Neural-network predictions for materials that may not exist (not first-principles results):

MgNbO$_{3}$ in P$\bar{1}$, interstitial hydrogen | an ML model of the study of a defect (r²SCAN, against HSE06's band edges) (remark: further charges may be stable) | defect formation energy (DFE) with E$_{F}$ at the center of the band gap, under defect-favoring growth conditions: 1.49 eV
Ag$_{3}$NbTe$_{4}$ in P$\bar{4}$3m, substitutional molybdenum impurity at the niobium site, growth conditions giving the lowest defect formation energy | ML-r²SCAN+rVV10 with HSE06 band edges (remark: further charges may be stable) | defect formation enthalpy with the Fermi energy at midgap: 1.11 eV
Ca$_{3}$BN$_{3}$ in P4/mmm, substitutional silicon impurity at the boron site | an ML model of the study of a defect (r²SCAN, against HSE06's band edges) (remark: further charges may be stable) | defect formation energy (DFE) with E$_{F}$ at the center of the band gap, under defect-favoring growth conditions: 2.54 eV
Mg$_{2}$InO$_{4}$ in P1, indium-on-magnesium antisite, growth conditions giving the lowest defect formation energy | ML-r²SCAN with HSE06 band edges (remark: further charges may be stable) | defect formation enthalpy with the Fermi energy at midgap: -0.60 eV